Surrogate-model predictions

Compound & Symmetry & System & Method & Result \\
\hline
α-Al2O3 & R-3c & S on O's site next to interstitial Cu & ML-predicted hybrid DFT (HSE06) & binding energy (positive if they attract) (Fermi level at the valence band's top) -2.45 eV \\
cubic diamond (C) & - & Si(C)-N(i) & ML-estimated hybrid DFT (HSE06) & binding energy (positive if they attract) (Fermi level at the conduction band's bottom) 0.51 eV \\
Ge & - & C(Ge)-Te(Ge) & estimated hybrid DFT (HSE06) & binding energy (positive if they attract) (between neutral defects) 0.42 eV \\
orthorhombic Si2N2O & Cmc21 & Va(Si)-Co(i) & surrogate hybrid DFT (HSE06) & binding energy (positive if they attract) (Fermi level at mid-gap) 4.21 eV \\
baddeleyite (ZrO2) & - & Ga(Zr)-Cr(i) & surrogate hybrid DFT (HSE06) & binding energy (positive if they attract) (Ga_Zr(-1) + Cr_i(0) → Ga_Zr–Cr_i(-1)) 0.66 eV \\
2H-WS2 & P63/mmc & Na on W's site next to interstitial H & surrogate hybrid DFT (HSE06) & binding energy (positive if they attract) (Na_W(-2) + H_i(+1) → Na_W–H_i(-1)) 1.87 eV \\
monoclinic InGaZnO4 & P2/m & Na(In)-Zn(Ga), an ordered alloy & ML-hybrid DFT (HSE06) & binding energy (positive if they attract) (Na_In(+1) + Zn_Ga(0) → Na_In–Zn_Ga(+1)) 0.41 eV \\
tetragonal SrTiO3 & I4/mcm & As on O's site next to C on O's site & ML-estimated hybrid DFT (HSE06) & binding energy (positive if they attract) (As_O(-1) + C_O(-2) → As_O–C_O(-3)) 0 eV \\
4H-SiC & P63mc & Be(Si)-N(Si) & surrogate hybrid DFT (HSE06) & binding energy (positive if they attract) (Be_Si(-2) + N_Si(+1) → Be_Si–N_Si(-1)) 1.41 eV \\
CuAu-I ordered In0.5Ga0.5As & P-4m2 & C(In)-Sn(In), an ordered alloy & ML-predicted hybrid DFT (HSE06) & binding energy (positive if they attract) (C_In(+1) + Sn_In(+1) + e⁻ → C_In–Sn_In(+1)) -0.17 eV \\
orthorhombic HfO2 & Pca21 & Ti(Hf)-Be(i) & surrogate hybrid DFT (HSE06) & binding energy (positive if they attract) (Ti_Hf(-1) + Be_i(+2) → Ti_Hf–Be_i(+1)) 0.96 eV \\
hexagonal BN & - & Ca(B)-Ge(B) & surrogate hybrid DFT (HSE06) & binding energy (positive if they attract) (Ca_B(-1) + Ge_B(+1) → Ca_B–Ge_B(0)) 1.3 eV \\
zinc-blende GaP & F-43m & Li on Ga's site next to interstitial C & ML-hybrid DFT (HSE06) & binding energy (positive if they attract) (between neutral defects) 2.68 eV \\
α-quartz GeO2 & - & Cl(O)-Na(Ge) & ML-estimated hybrid DFT (HSE06) & binding energy (positive if they attract) (Cl_O(+1) + Na_Ge(-3) → Cl_O–Na_Ge(-2)) 3.13 eV \\
Si & - & In on a lattice site next to vanadium on a lattice site & ML-hybrid DFT (HSE06) & binding energy (positive if they attract) (between neutral defects) 1.46 eV \\
zircon (ZrSiO4) & - & Va(O)-Cl(i) & ML-hybrid DFT (HSE06) & binding energy (positive if they attract) (v_O(+2) + Cl_i(+1) → v_O–Cl_i(+3)) 0.35 eV \\